Estimated by a model fitted to DFT

MgO, Fe on the Mg site paired with a Mg vacancy carrying total charge -1, rock-salt / surrogate r2SCAN / migration barrier: 2.18 eV
β-Si3N4, nearest-neighbor pair of O on the N site and a Na_Si substitution / ML-estimated HSE06 / neutral complex dissociation energy: 5.52 eV
monoclinic HfO2 [P21/c], nearest-neighbour configuration of a single Sn atom replacing Hf and one K atom in an interstitial position / ML-HSE06 / binding energy for all-neutral constituents: 1.27 eV
InGaZnO4 [P2/m], Sr on In's site next to Sr on In's site, an ordered alloy / estimated HSE06 / binding energy associated with Sr_In(-1) + Sr_In(0) → Sr_In–Sr_In(-1): 0.18 eV
rutile GeO2, one Zn atom in place of a host Ge atom paired with substitutional Sc on the Ge site at nearest-neighbour distance / estimated HSE06 / pair binding energy at total charge 0: 0.92 eV
low quartz (SiO2), Be at a site normally held by Si with the Al-on-Si substitution as its nearest neighbour / ML-estimated HSE06 / binding energy (attraction positive) for Al_Si(-1) + Be_Si(0) → Al_Si–Be_Si(-1): 0.84 eV
zinc-blende GaP, one Se atom in place of a host P atom immediately neighbouring Ca substituting for Ga / ML-predicted HSE06 / energy lowering upon pairing, Ca_Ga(-1) + Se_P(+1) → Ca_Ga–Se_P(0): 0.63 eV
α-Ge, As substituting for Ge paired with a Fe_i interstitial / estimated HSE06 / neutral binding energy: 0.04 eV